# Learned estimates of DFT results for known or invented materials

Q: What does ML-r²SCAN+rVV10 give for a body-centered tetragonal In(101)/cubic Fe(100) junction (remark: this method failed a lab check)?
A: The W_sep is 2.45 J/m^2.

Q: What does ML-r²SCAN+rVV10 give for a cuprite Cu2O(110)/Ruddlesden-Popper Ba2ZrS4(001) junction (remark: this method failed a lab check)?
A: The W_sep is 1.34 J/m^2.

Task: estimate the ML-r2SCAN result for GaAg10GeAs3Se16 (space group #2).
Answer: ε∞ 9.4

Task: estimate the ML-r2SCAN result for the (001) HfTa4C4 surface (space group #87).
Answer: work function 3.62 eV

Task: estimate the ML-r2SCAN result for the a-Al2O3/Rh3Al interface (remark: a learned potential made the glass; this method failed a lab check).
Answer: metal gate effective work function 4.62 eV

Task: estimate the ML-r2SCAN result for an isolated Ir solute atom in Re (space group #194).
Answer: enthalpy of solution from the pure element -0.68 eV

Task: estimate the ML-r2SCAN result for Fe4AlSb3 (space group P63/mmc).
Answer: formation energy 0.10 eV per atom

Task: estimate the ML-r²SCAN+rVV10 result for double-layer As2SO6 (remark: this method failed a lab check).
Answer: work of separation W_sep 0.315 J/m^2

Q: What does ML-r²SCAN+rVV10 with HSE06 band edges give for Cl vacancy in BaSrCl8 (space group P6322) (remark: further charges may be stable)?
A: The (+1/0) thermodynamic transition level above the valence band edge is 1.61 eV.

Q: What does ML-r2SCAN give for Mg2Ti3PdO10 (space group Cc) (at 300 K)?
A: The lattice thermal conductivity κl in the absence of isotopic disorder is 5.3 W/(m·K).

Task: estimate the ML-r²SCAN with HSE06 band edges result for As on P's site in CeFe4P12 (space group Im-3) (in the growth that favours it most) (remark: further charges may be stable).
Answer: ΔHf (EF = E_VBM + Eg/2) 0.30 eV

Task: estimate the ML-HSE06 result for a Ni substitutional on Te in BaPdTe (space group #109) (remark: further charges may be stable).
Answer: (0/−1) thermodynamic transition level above the valence band edge 0.39 eV

Task: estimate the ML-r²SCAN+rVV10 result for glassy Sn21S79 (remark: a learned potential made the glass).
Answer: density 3.11 g/cm³

Q: What does ML-r2SCAN give for Mg6PtCu5 (space group #65)?
A: The formation energy is -0.21 eV per atom.

Q: What does ML-r²SCAN+rVV10 give for Zr4C2IBr4 (space group #12)?
A: The formation energy is -1.40 eV per atom.

Task: estimate the ML-r2SCAN result for amorphous SiO2/HfO2 with an oxide layer of 75% Dy and 25% Eu (remark: a learned potential made the glass; this method failed a lab check; the HfO2 is largely crystalline).
Answer: threshold voltage shift -0.406 V

Task: estimate the ML-r2SCAN result for Cu6TaVSe8 (space group P-4m2) (remark: without LO-TO splitting).
Answer: maximum zone-center phonon frequency (no LO-TO splitting) 343 1/cm

Task: estimate the ML-r2SCAN result for non-crystalline Co47Ga17Zr20Hf16 (remark: a learned potential made the glass).
Answer: density 9.39 g/cm³

Task: estimate the ML model of the study of a defect (r²SCAN, against HSE06's band edges) result for interstitial Ga in YBiO3 (space group #161) (remark: further charges may be stable).
Answer: defect formation energy (DFE) with EF at the center of the band gap, under defect-favoring growth conditions 3.28 eV

Task: estimate the ML-r2SCAN result for the (10-1) Sm2LaSbO6 surface (space group #14) (from the bulk band edges) (remark: 4f levels left out).
Answer: ionization energy 4.28 eV

Q: What does ML-r²SCAN+rVV10, without spin-orbit coupling, over all directions give for PGaSe (space group #62)?
A: The electron effective mass m* is 0.39 m_0.

Task: estimate the ML-r2SCAN result for a Nb contact to H-terminated diamond(110).
Answer: interfacial energy γ 1.40 J/m^2

Task: estimate the ML-HSE06 result for Co2GeO5 (space group #58).
Answer: predicted Eg 3.06 eV

Q: What does ML-r2SCAN give for BaSrSi4 (space group P-3m1)?
A: The bulk modulus is 57 GPa.